Approximate values: calculated results with some random noise added.

In the approximate dielectric-dependent hybrid + spin-orbit coupling description of β-Al1.5Ga0.5O3/β-AlGaO3 on β-Al1.5Ga0.5O3(−201), the conduction band offset Ec(β-AlGaO3) − Ec(β-Al1.5Ga0.5O3) is -0.74 eV.
Approximate HSE06 + spin-orbit coupling | the junction between AlP and GaP (substrate: Al0.375Ga0.625P(001)) | conduction band offset Ec(GaP) − Ec(AlP) | about 0.6 eV
The approximate HSE06 + spin-orbit coupling functional places the conduction band offset Ec(Si0.34375Ge0.625Sn0.03125) − Ec(Si0.75Ge0.25) for the junction between Si1−xGex (x = 0.25) and Si0.34375Ge0.625Sn0.03125 (substrate: Si0.75Ge0.25(001)) at about 0.3 eV.
The value we adopt for the approximate HSE06 + spin-orbit coupling conduction band offset Ec(Cd0.125Mg0.875S) − Ec(ZnSe) of the junction between ZnSe and CdxMg1−xS (x = 0.125) (substrate: GaAs(001)) is about 0.43 eV.
The table lists the approximate HSE06 + spin-orbit coupling conduction band offset Ec(ZnO) − Ec(Mg0.1875Zn0.8125O) for Mg0.1875Zn0.8125O/ZnO on Mg0.1875Zn0.8125O(0001) as -0.1 eV.
Approximate HSE06 + spin-orbit coupling conduction band offset Ec(Si0.5Ge0.5) − Ec(Si) for the junction between Si and Si1−xGex (x = 0.5) (substrate: Si0.5Ge0.5(110)): about 0.3 eV.
For the conduction band offset Ec(Cd0.875Mg0.125Se0.1875Te0.8125) − Ec(CdSe0.1875Te0.8125) for the junction between CdSe1−xTex (x = 0.8125) and Cd0.875Mg0.125Se0.1875Te0.8125 (substrate: CdTe(001)), the approximate HSE06 + spin-orbit coupling value is about 0.1 eV.
The approximate HSE06 + spin-orbit coupling value of the conduction band offset Ec(In0.75Ga0.25As) − Ec(InP) for the junction between InP and InxGa1−xAs (x = 0.75) (substrate: InP(110)) is about -0.3 eV.
